1. Nb$_5$InSiSnC$_2$ in P$\bar{6}$m2, #187, neutral vacant tin site (Va$_{Sn}$), Sn-rich growth conditions: ML-DFT (r2SCAN) E$_{form}$ 1.8 eV
2. Ca$_3$LaCo$_{16}$Sn$_3$ in Cmmm, #65: ML-r²SCAN+rVV10 B$_0$ 104 GPa
3. SrCa$_2$CdF$_8$ in Pmmm, #47: ML-DFT (r2SCAN) (remark: without LO-TO splitting) ω$_{max}$(Γ) 398 cm-1
4. Sc$_5$Zr$_4$Zn (112) in P4/mmm, #123: ML-DFT (r2SCAN) r2SCAN-calculated adsorption energy E$_{ads}$ for NH$_3$ -1.3 eV
5. Sn$_{18}$O$_{17}$N$_{13}$ (011) in Amm2, #38: ML-DFT (r2SCAN) surface energy γ 1.2 J m-2
6. Ba$_3$Nb$_2$O$_8$(01$\bar{1}$2)/TaON(11$\bar{1}$): ML-r²SCAN+rVV10 with HSE06 band edges valence-band offset (film minus the substrate) -1.5 eV
7. ZrIr$_2$/Si(110): ML-r²SCAN with HSE06 band edges (remark: this method failed a lab check) electron Schottky barrier 0.5 eV
8. Ca$_3$AlC in Cmcm, #63: ML-DFT (LDA) estimated energy gap 0.0 eV
9. Ti$_3$HfGa$_2$ in P$\bar{3}$m1, #164: ML-DFT (r2SCAN) B$_0$ 121 GPa
10. amorphous Si67La28Mg5 oxide: ML-DFT (r2SCAN) (remark: a learned potential made the glass) energy of formation -3.2 eV atom⁻¹
11. RaCa$_7$Nb$_8$O$_{24}$(O$_2$)$_4$ in P1, #1: ML-DFT-PBEsol formation energy -2.7 eV atom⁻¹
12. Ca$_3$(TaO$_4$)$_2$ in R$\bar{3}$m, #166, oxygen self-interstitial (O$_{i}$): ML-r²SCAN with HSE06 band edges (remark: further charges may be stable) (+/0) level relative to the valence band maximum 0.9 eV
13. Ni(Nb) alloy at 500 K: ML-DFT (r2SCAN) free energy change per solute atom on segregation from the bulk to grain boundaries -0.6 eV
14. BiMg$_2$O$_2$(AsO$_4$) in Cmcm, #63, (010) face: an ML model of the study of adsorption in HSE06+D4 (starting from r²SCAN's structures) energy of adsorption of hydrogen from D4-corrected HSE06 0.4 eV
15. Sr$_3$Rh$_7$Si$_2$ in R$\bar{3}$m, #166: ML-DFT (r2SCAN) elastic shear modulus 50 GPa
16. SrBi$_2$O$_6$ (0001) in P6$_3$/mcm, #193, from the bulk band edges: ML-DFT (r2SCAN) IP 5.6 eV
17. LiTlCdSe3 in Cm, (20-1) surface: ML-r²SCAN+rVV10 surface energy γ 0.5 J m-2
18. Si$_{11}$H$_{10}$O$_4$ in P$\bar{1}$, #2: ML-hybrid DFT (HSE06) estimated energy gap 3.1 eV
19. CuSc$_2$PS$_2$ in R3m, #160: ML-r²SCAN+rVV10 isotope-pure κ$_{ph}$ at T = 300 K, averaged over directions (BTE, r2SCAN) 5 W m⁻¹ K⁻¹
20. LaZr8Zn4TeN5 in R-3m, neutral Te vacancy, Te-rich: ML-DFT (r2SCAN) E$_{form}$ 2.2 eV
21. Ga$_{0.5}$In$_{0.5}$As–Cd$_{0.5625}$Zn$_{0.4375}$S heterointerface, pseudomorphic on Si$_{0.71875}$Ge$_{0.28125}$(001): ML-HSE06 with spin–orbit coupling (remark: this method failed a lab check) valence-band offset (first layer minus the second layer) 1.7 eV
22. SrFe$_3$AuO$_7$ in Pnma, #62: ML-r²SCAN+U hole effective mass m$_h$* 2.6 m0
23. monolayer Sb2Te3 on Mo(110): ML-r²SCAN+rVV10 unrelaxed W$_{sep}$ 2.9 J m-2
24. Pd$_3$O$_2$ in R32, #155, neutral vacant palladium site (Va$_{Pd}$), Pd-rich growth conditions: ML-DFT (r2SCAN) E$_{form}$ 0.8 eV